formula & symmetry & method & estimated least direct gap [eV] \\
\hline
GeS2 (germanium(IV) sulfide) & P3m1, trigonal & ML-r²SCAN+D4 & 1.32 \\
CrMg3O6 & R3, rhombohedral & ML-r²SCANh & 1.90 \\